Machine-learning estimates for materials that may not exist

[ML-r²SCAN+rVV10] BiSn2InBr3Cl3 (space group P-1): heat of formation = -0.91 eV/atom
[ML-HSE06] Sr2TaWO6 (space group Fm-3m): ion-clamped dielectric constant = 6.19
[ML-r²SCAN+rVV10 with HSE06 band edges] rutile-type ruthenium dioxide (110) contact to orthorhombic AlGaN2 (010) [wurtzite (10-10)] (remark: this method failed a lab check): Schottky barrier Φ_n = 2.84 eV
[ML-r²SCAN+rVV10] Sr2Ge2Se5 (space group P21/c): CBM effective mass = 0.59 m_0
[ML-r2SCAN] CsRb2ZnF6 (space group P21/c): B_0 = 30.2 GPa
[ML-r2SCAN] VZn3Ga3 (space group R-3m), (20-25) surface: work function Φ = 4.23 eV
[ML-HSE06] HgSi32C32 (space group P-3m1): heat of formation = -0.17 eV/atom
[ML-r2SCAN] ordered Cs0.5Na0.5CdAsO4 (space group P-1): m_h* = 7.4 m_0